Surrogate-model predictions

P42/mnm Ti2N(210) on I4/mcm CoSn2(100) by ML-estimated r2SCAN+rVV10 → interface separation energy 2.43 J/m2